Values estimated by a neural network for real and hypothetical materials (not calculations):

ML-r²SCAN+rVV10 with HSE06 band edges gives Ti₂AlC(0001) (P6₃/mmc)/ZnAl₂Se₄(001) (I4̄) (remark: this method failed a lab check) an electron barrier of 1.12 eV.